Surrogate-model predictions

ML-predicted HSE predicts that a defect pair of a Ga atom occupying a Sn lattice site and the Li interstitial in rutile stannic oxide (P42/mnm) has a pair binding energy (neutral defects, positive means attraction) of 2.88 eV.
ML-HSE predicts that a defect pair of a Cl atom occupying a C lattice site and the Mn interstitial in 4H-silicon carbide has a pair binding energy (Cl_C¹⁻ + Mn_i⁰ → (Cl_C-Mn_i)¹⁻, positive means attraction) of 1.37 eV.
ML-HSE gives F on O's site next to La on Hf's site in monoclinic HfO2 (P21/c) a pair binding energy (neutral defects, positive means attraction) of 5.35 eV.
surrogate HSE predicts that a defect pair of a C atom occupying an O lattice site and a Cu atom occupying a Ga lattice site in monoclinic gallia has a pair binding energy (neutral defects, positive means attraction) of 2.74 eV.
ML-predicted HSE predicts that C on O's site next to Mo on La's site in hexagonal La2O3 (P-3m1) has a pair binding energy (neutral defects, positive means attraction) of 2.58 eV.
surrogate HSE gives a defect pair of a Zn atom occupying a Ga lattice site and the Mn interstitial in hexagonal gallium(III) nitride a pair binding energy (Zn_Ga¹⁻ + Mn_i³⁺ → (Zn_Ga-Mn_i)²⁺, positive means attraction) of 2.27 eV.
ML-predicted HSE predicts that a defect pair of a Ti atom occupying a Ge lattice site and a Zn atom occupying a Ge lattice site in alpha-quartz germanium oxide has a pair binding energy (Fermi energy at mid-gap, positive means attraction) of 0.18 eV.
ML-predicted HSE predicts that Al on Hf's site next to interstitial Li in HfZrO4 (Pc) (an ordered alloy) has a pair binding energy (neutral defects, positive means attraction) of 5.14 eV.
ML-HSE predicts that a defect pair of a Cl atom occupying a N lattice site and a Mo atom occupying a B lattice site in h-boron nitride has a pair binding energy (Fermi energy at the valence band edge, positive means attraction) of -2.46 eV.
ML-HSE predicts that a defect pair of a Cu monovacancy and the Cr interstitial in cuprite (dicopper oxide) has a pair binding energy (neutral defects, positive means attraction) of 3.19 eV.
ML-HSE gives Hf on Be's site next to Ta on Be's site in wurtzite BeO (P63mc) a pair binding energy (Hf_Be¹⁺ + Ta_Be¹⁺ → (Hf_Be-Ta_Be)²⁺, positive means attraction) of 0.49 eV.
ML-estimated HSE gives Ca on Zn's site next to a vacancy of Te in ZnTe (F-43m) a pair binding energy (Fermi energy at the valence band edge, positive means attraction) of 0.4 eV.
estimated HSE gives a defect pair of the Cu interstitial and the Li interstitial in diamond (carbon) a pair binding energy (Cu_i¹⁺ + Li_i¹⁺ → (Cu_i-Li_i)²⁺, positive means attraction) of -0.47 eV.
estimated HSE gives Be on In's site next to a vacancy of O in bixbyite In2O3 (Ia-3) a pair binding energy (neutral defects, positive means attraction) of 3.12 eV.
ML-predicted HSE predicts that a defect pair of substitutional P and substitutional Pd in diamond cubic silicon (Fd-3m) has a pair binding energy (Fermi energy at the conduction band edge, positive means attraction) of 0.98 eV.
surrogate HSE predicts that a defect pair of substitutional Sb and the Cl interstitial in diamond-cubic germanium (Fd-3m) has a pair binding energy (Sb_Ge¹⁺ + Cl_i¹⁺ → (Sb_Ge-Cl_i)²⁺, positive means attraction) of -0.3 eV.
ML-estimated HSE predicts that a defect pair of a B atom occupying an In lattice site and an O atom occupying a P lattice site in ZB indium(III) phosphide has a pair binding energy (B_In⁰ + O_P⁰ → (B_In-O_P)⁰, positive means attraction) of 0.36 eV.
ML-predicted HSE predicts that a defect pair of a Sn atom occupying a Sr lattice site and a Zn atom occupying a Ti lattice site in tetragonal strontium titanium oxide (I4/mcm) has a pair binding energy (neutral defects, positive means attraction) of 4.07 eV.
ML-predicted HSE predicts that F on O's site next to W on Zr's site in monoclinic ZrO2 (P21/c) has a pair binding energy (F_O¹⁺ + W_Zr⁰ → (F_O-W_Zr)¹⁺, positive means attraction) of 0.02 eV.
ML-predicted HSE predicts that As on N's site next to Re on Si's site in Si2N2O (Cmc21) has a pair binding energy (As_N⁰ + Re_Si⁰ → (As_N-Re_Si)⁰, positive means attraction) of 0.86 eV.
estimated HSE predicts that a defect pair of a Fe atom occupying an Y lattice site and a Si atom occupying an Y lattice site in bixbyite yttrium(III) oxide has a pair binding energy (neutral defects, positive means attraction) of 2.55 eV.
estimated HSE predicts that a defect pair of a Lu atom occupying a Zn lattice site and a Nb atom occupying a Zn lattice site in wurtzite zinc(II) oxide has a pair binding energy (neutral defects, positive means attraction) of -0.2 eV.
ML-estimated HSE gives a defect pair of a Sc atom occupying a B lattice site and a Si atom occupying a B lattice site in cubic boron arsenide a pair binding energy (Sc_B⁰ + Si_B¹⁺ → (Sc_B-Si_B)¹⁺, positive means attraction) of 0.02 eV.
surrogate HSE gives a defect pair of a Ge atom occupying a Zn lattice site and the Fe interstitial in monoclinic IGZO (InGaZnO4) (P2/m) (ordered alloy phase) a pair binding energy (Ge_Zn²⁺ + Fe_i¹⁺ → (Ge_Zn-Fe_i)³⁺, positive means attraction) of -0.78 eV.
ML-predicted HSE predicts that a defect pair of a Cl atom occupying a Se lattice site and a S atom occupying a Se lattice site in 2H-tungsten diselenide has a pair binding energy (Fermi energy at the valence band edge, positive means attraction) of 0.08 eV.
ML-HSE predicts that a defect pair of an As atom occupying an O lattice site and a Hf atom occupying a Si lattice site in alpha-quartz silicon dioxide has a pair binding energy (Fermi energy at the conduction band edge, positive means attraction) of 0.41 eV.
estimated HSE gives a defect pair of a Mg atom occupying a Mo lattice site and a Te atom occupying a S lattice site in molybdenite (molybdenum(IV) sulfide) (P63/mmc) a pair binding energy (Fermi energy at mid-gap, positive means attraction) of 0.39 eV.
ML-predicted HSE predicts that a defect pair of a Sc atom occupying a Ca lattice site and the Co interstitial in cubic calcium fluoride (CaF2) (Fm-3m) has a pair binding energy (Sc_Ca¹⁻ + Co_i¹⁻ → (Sc_Ca-Co_i)²⁻, positive means attraction) of 0.19 eV.
ML-estimated HSE gives a defect pair of an In atom occupying a Ga lattice site and the K interstitial in zinc-blende gallium antimonide (F-43m) a pair binding energy (Fermi energy at the valence band edge, positive means attraction) of 0.05 eV.
surrogate HSE gives a defect pair of an Al monovacancy and the C interstitial in wurtzite aluminum nitride a pair binding energy (V_Al³⁻ + C_i⁰ → (V_Al-C_i)³⁻, positive means attraction) of 2.11 eV.
ML-estimated HSE predicts that Si on S's site next to interstitial F in zinc-blende ZnS (F-43m) has a pair binding energy (Si_S⁰ + F_i¹⁺ → (Si_S-F_i)¹⁺, positive means attraction) of 2.5 eV.
surrogate HSE predicts that a defect pair of a Ba atom occupying a Si lattice site and a Sn atom occupying a Zr lattice site in tetragonal zirconium orthosilicate (ZrSiO4) (I41/amd) has a pair binding energy (Ba_Si⁰ + Sn_Zr⁰ → (Ba_Si-Sn_Zr)⁰, positive means attraction) of 0.71 eV.